Wherever a method is named below, the value is a machine-learned estimate of what it would give, not a calculation or measurement. Some random noise has been added.

The ML-estimated r2SCAN+rVV10 data give the relaxed film-substrate work of separation for a film of Ag(111) on LaInO3(010) (orthorhombic perovskite structure) with O at 0.43 monolayer coverage at the interface (remark: this method failed a lab check: a work of adhesion's change between two substrates) as about 1.57 J/m2.
The pair binding energy (energy of the isolated neutral defects minus that of the neutral pair) that ML-estimated HSE06 assigns to a substitutional Zr atom in the first coordination shell of Ru at a site normally held by Ge in germanium is 1.4 eV.
For the nearest-neighbour pair of Y on the Si sublattice and vanadium at an interstitial site in silicon, the defect binding energy (pair and separate parts all uncharged, positive means bound) at the ML-estimated HSE06 level of theory is 2.03 eV.
Using ML-estimated HSE06, we find that the pair binding energy (energy of the isolated neutral defects minus that of the neutral pair) for the nearest-neighbour configuration of a single Mg atom replacing Ge and an extra Ag atom between lattice sites in quartz-type GeO2 is 4.93 eV.
The ML-estimated r2SCAN relaxed separation work (lower of the values for leaving the impurity on the film or on the substrate) for Pb(001) in contact with Si-ended Mo3Si(110) (A15 structure) across an interface containing 3.0 atoms/nm² of Cl (remark: not checked against measurements) is 0.6 J/m².
We consider the Nb_i defect next to substitutional P on the S site in bulk 2H-MoS2, for which the ML-estimated HSE06 neutral binding energy (referenced to the two isolated neutral defects, positive if pairing is favoured) is 2.18 eV.
If you need the total binding energy (neutral cluster relative to all its separate neutral parts, positive if bound) for a single Sb3GaV defect in Si (Fd-3m), ML-estimated HSE06 gives 6.0 eV.
For the dopant segregation energy (best interface site relative to the semiconductor interior, negative if the interface is preferred) for the Al/Si(001) interface with an interstitial Cu atom (remark: an idealized interface), the ML-estimated r2SCAN value is -1.53 eV.
At the ML-estimated HSE06 level, the pair binding energy for substitutional Br on the As site and the Cu interstitial on neighbouring sites in GaAs (F-43m) (remark: all defects neutral) is 0.2 eV.
